These calculated values have been blurred a little, so none is exact

compound	symmetry	system	method	remark	result
α-quartz SiO2	#154	(K_i + Sn_Si) complex	approximate HSE06 hybrid DFT	the host may rearrange around Sn_Si–K_i(-1)	transition level above valence band (+1/-1) 4.49 eV
HfO2	#29	(Mg_Hf + La_Hf) complex	approximate HSE06 hybrid DFT	-	transition level above valence band (-1/-3) 1.76 eV